These calculated values have been blurred a little, so none is exact

Formula	Space group	System	Functional	Remark	Result
SiGe, ordered as zinc blende (the real alloy is random)	-	nearest-neighbour configuration of a single Ge vacancy and a vacant Si site	approximate HSE06	v_Ge–v_Si(0) can rearrange into a lower defect; v_Ge–v_Si can rearrange into a lower defect	0/-1 level, VBM-referenced 0.55 eV
β-Si3N4	P63/m	N vacancy directly beside Hf at a site normally held by Si	approximate HSE06	-	+1/0 ionization level above the VBM 1.93 eV
Hf0.5Zr0.5O2 in hafnia's polar orthorhombic form, with Hf and Zr in alternate (001) planes	-	Y_Hf-V_O pair	approximate HSE06	-	thermodynamic 0/-1 level above the valence band 4.33 eV
monoclinic HfO2	-	complex of Ba replacing a Hf atom and an Y_Hf substitution	approximate HSE06	the host may rearrange around Ba_Hf–Y_Hf(+2); Ba_Hf–Y_Hf(0) has rearranged away from the named sites; the host may rearrange around Ba_Hf–Y_Hf(0)	+2/0 thermodynamic level (from VBM) -0.08 eV
β-Ga2O3	-	nearest-neighbor pair of N replacing an O atom and Hf substituting for Ga	approximate HSE06	-	ε(+1/0) referenced to the valence band edge 1.41 eV
alpha-quartz GeO2	-	Al on the Ge site next to a V_O vacancy	approximate HSE06	a lower state of Al_Ge–v_O(+2) may be missing	ε(+2/+1) − E_V 0.67 eV
zinc-blende InP	-	As on In's site	approximate HSE06	-	+1/0 level, VBM-referenced 0.75 eV
2H-AlN	-	Sc at a site normally held by Al directly beside the Li-on-Al substitution	approximate HSE06	-	(-1/-2) level measured from the valence band maximum 1.73 eV
cubic Y2O3	Ia-3	single N atom replacing O with a vacancy on the O sublattice as its nearest neighbour	approximate HSE06	-	-1/-2 ionization level above the VBM 5.76 eV
4H-SiC	P63mc	Cl-on-C substitution and one P atom in place of a host Si atom on neighbouring sites	approximate HSE06	-	position of the +2/+1 level above the VBM 2.38 eV
diamond (C)	-	O_C-V_C complex	approximate HSE06	-	thermodynamic 0/-1 level above the valence band 2.73 eV
α-Al2O3	-	Zn substituting for Al beside a Hf_Al substitution	approximate HSE06	Hf_Al–Zn_Al(-2) is lower with its parts further apart	E(-1/-2) − E_VBM 7.26 eV
cubic Sc2O3	Ia-3	1NN complex of N at a site normally held by O with substitutional N on the O site	approximate HSE06	-	+1/-2 ionization level above the VBM 3.04 eV
zinc-blende GaSb	F-43m	antimony vacancy	approximate HSE06	v_Sb can rearrange into a lower defect; at or just beyond a band edge in HSE06	transition level above valence band (+3/+1) -0.27 eV
bixbyite In2O3	Ia-3	C on O's site next to interstitial H	approximate HSE06	the host may rearrange around C_O–H_i(+3)	E(+3/+1) − E_VBM 2.16 eV
crystalline InGaZnO4, with Ga and Zn ordered in rows	-	nitrogen at an oxygen site	approximate HSE06	N_O(+4) may not be converged	position of the +4/0 level above the VBM 0.74 eV